1. tetragonal In2MgSe4 (I-4): ML-r²SCAN+rVV10 effective mass of electrons in the (001) plane 0.190 m0
2. SrIn2P2 (P63/mmc): ML-DFT (r2SCAN) effective mass of electrons in the (001) plane 0.144 m0
3. La2(MoO4)3 (R-3c): ML-DFT (r2SCAN) effective mass of electrons in the (001) plane 3.7 m0
4. tetragonal Ag2BeGeS4 (I-42m): ML-DFT (r2SCAN) effective mass of electrons in the (001) plane 0.280 m0
5. Li2TcH9 (P-62m): ML-DFT (r2SCAN) effective mass of electrons in the (001) plane 2.74 m0
6. Cs3LiMo2S8 (P-3m1): ML-r²SCAN+rVV10 effective mass of electrons in the (001) plane 1.66 m0
7. K3Be2H7 (I4/mmm): ML-DFT (r2SCAN) effective mass of electrons in the (001) plane 0.72 m0
8. trigonal As3Ga3In2S3 (P31m): ML-DFT (r2SCAN) effective mass of electrons in the (001) plane 0.101 m0